# Predictions of a model fitted to DFT for known or invented materials

ML-r²SCAN run on NbH2 in contact with ZnTe(110) finished: interface energy = 1.15 J/m²
ML-r²SCAN run on MoSi2 on O-terminated diamond(111) finished: interface energy = -4.36 J/m²
ML-r²SCAN run on Sc5Si3 in contact with c-BN(001) finished: interface energy = 2.57 J/m²
ML-r²SCAN run on Ir2Si in contact with BeTe(001) finished: interface energy = 1.19 J/m²
ML-r²SCAN run on RhGa in contact with AlSb(110) finished: interface energy = 0.39 J/m²
ML-r²SCAN run on Zr5Ge3 in contact with β-Ga2O3(001) finished: interface energy = -2.10 J/m²
ML-r²SCAN run on VPd2 in contact with CdS(0001) finished: interface energy = 0.54 J/m²
ML-r²SCAN run on VPd3 in contact with CdTe(001) finished: interface energy = 0.51 J/m²
ML-r²SCAN run on NbPtSi in contact with AlGaSb2(110) finished: interface energy = 0.91 J/m²
ML-r²SCAN run on Dy in contact with β-Ga2O3(-201) finished: interface energy = -6.97 J/m²
ML-r²SCAN run on ZrGa in contact with InGaP2(110) finished: interface energy = -0.11 J/m²
ML-r²SCAN run on RuGa on BeTe(110) finished: interface energy = 0.85 J/m²
ML-r²SCAN run on RhSi in contact with In2AsP(110) finished: interface energy = 1.10 J/m²
ML-r²SCAN run on ScCu in contact with CdTe(001) finished: interface energy = -0.49 J/m²
ML-r²SCAN run on HfNi2Ga on GaN(0001) finished: interface energy = 1.00 J/m²
ML-r²SCAN run on WC on O-terminated diamond(001) finished: interface energy = -0.22 J/m²
ML-r²SCAN run on LaPd5 in contact with AlGaN2(10-10) finished: interface energy = 0.93 J/m²
ML-r²SCAN run on PdGa in contact with GaN(000-1) finished: interface energy = 1.64 J/m²
ML-r²SCAN run on Zr in contact with H-terminated diamond(110) finished: interface energy = 0.89 J/m²
ML-r²SCAN run on CuAl on Si(001), with segregated Ti finished: interface energy = 0.92 J/m²
ML-r²SCAN run on Y2In in contact with Si(110), with segregated S finished: interface energy = -1.07 J/m²
ML-r²SCAN run on Lu in contact with InAlAs2(001) finished: interface energy = -2.56 J/m²
ML-r²SCAN run on Ag3In in contact with Ga2AsP(001) finished: interface energy = 0.75 J/m²
ML-r²SCAN run on PdCu in contact with AlGaN2(0001) finished: interface energy = 1.34 J/m²
ML-r²SCAN run on Nb3In on ZnS(001) finished: interface energy = 0.36 J/m²
ML-r²SCAN run on Pd2Ge on diamond(110) finished: interface energy = 4.79 J/m²
ML-r²SCAN run on CrB in contact with InAlAs2(110) finished: interface energy = 2.13 J/m²
ML-r²SCAN run on CaPb3 in contact with AlGaAs2(001) finished: interface energy = 0.00 J/m²
ML-r²SCAN run on HfRh3 in contact with Si(001) finished: interface energy = -0.93 J/m²
ML-r²SCAN run on YGa6 in contact with Ga2AsP(001) finished: interface energy = 0.17 J/m²
ML-r²SCAN run on TiNiGa in contact with 4H-SiC(000-1) finished: interface energy = 1.70 J/m²
ML-r²SCAN run on Zr2Ag in contact with AlGaSb2(110) finished: interface energy = -0.30 J/m²